Machine-learning estimates, not calculations

ML-r2SCAN+rVV10 predicts that ZrO$_{2}$(111) (Fm-3m) covered by KBiS$_{2}$(10-14) (R-3m) has an ideal work of separation of 0.49 J m⁻².